Estimates, from a fitted model

# ML-estimated bulk modulus [gigapascals]; ML-estimated melting point [kelvin]
Tl3SnCl5, 21 586
CaYSi4N7, 180 2214
Bi2SrAl2O7, 70 1510
hexagonal CBiO3F (P-62c), 65 943
FeNiGa, 140 1226
Lu6Cl23, 17 860
PbAuIO2, 50 955
Cu(CN)2, 27 552
Ni4Sb10.6Sn1.4, 90 944
LuAsS4, 42 1176
TeS3, 14 527
CoZn, 150 1321
Ge0.1Si0.9S2 (I-42d), 30 1256
K10Pt2S7, 25 1117
Al0.995Fe0.005KO2, 80 1766
Fe1.07Os0.06P (P63/mmc), 190 1526
Sc0.1Y0.9H1.9, 80 1517
orthorhombic Ge6Se (Pmna), 51 790
MgGa2C4N4, 35 828
H0.85Li0.15BrO3, 20 425
Mo3Sb6.12Te0.88, 110 1462
Nb3.77Ge0.23, 180 2290
K0.95Cs0.05FeSiO4, 55 1373
LaNb0.97Ta0.03O4, 110 1936
Na3BiF6, 37 919
Zn5Ge2, 74 656
TiP2S7, 12 738
Rb3Tm2I6Cl3, 15 936
Ir7Hg9, 140 1195
Gd4Bi2O9, 90 1808
EuCo0.74Cu1.26As2, 62 1316
Ce3Mg9Zr4Zn2, 54 1051